Surrogate-model predictions

ML-estimated HSE06 predicts that the first-neighbour pair formed by La on the Hf sublattice and Li on the Hf sublattice in monoclinic HfO2 (remark: shallow levels aren't counted) has a 0/-1 charge-state transition energy above the VBM of 1.09 eV.
ML-estimated HSE06 gives the W_Be-Li_i complex in wurtzite BeO (remark: shallow levels aren't counted) a +4/+3 level, VBM-referenced of 1.38 eV.
ML-predicted HSE06 predicts that a nearest-neighbor pair of a Cr interstitial and a vacant O site in α-Al2O3 (remark: shallow levels aren't counted) has a position of the 0/-1 level above the VBM of 6.87 eV.
ML-estimated HSE06 gives the first-neighbour pair formed by Hf at a site normally held by Ga and Sn occupying one Ga site in wurtzite GaN (P63mc) (remark: shallow levels aren't counted) a +1/0 level, VBM-referenced of 3.17 eV.